| Crystal | Space group | Method | Universal anisotropy index |
|---|---|---|---|
| orthorhombic Ni2MnSc3 | Pmmm | ML-DFT (r2SCAN) | 0.142 |
| tetragonal Ag5Y4Ca | P4/mmm | ML-DFT (r2SCAN) | 0.072 |
| rhombohedral Al8LaBa3 | R3m | ML-DFT (r2SCAN) | 0.047 |
| monoclinic CuNiP4O12 | C2/c | ML-r²SCAN+U | 0.86 |
| Ca8VZn2GaOs7 | Cm | ML-DFT (r2SCAN) | 0.88 |
| tetragonal GaZnCu2S4 | I-42m | ML-DFT (r2SCAN) | 1.06 |
| trigonal Sn2CuMn | P-3m1 | ML-DFT (r2SCAN) | 0.29 |
| tetragonal NiAl8 | I4/mmm | ML-DFT (r2SCAN) | 0.46 |
| YNbAl3Ru | P-4m2 | ML-DFT (r2SCAN) | 0.72 |
| KMoAsS | R3m | ML-r²SCAN+rVV10 | 1.46 |
| tetragonal InAu2AgBa | I-4m2 | ML-DFT (r2SCAN) | 0.65 |
| orthorhombic W2CuCr4Mn2Mg2O19 | Cmcm | ML-r²SCAN+U | 0.39 |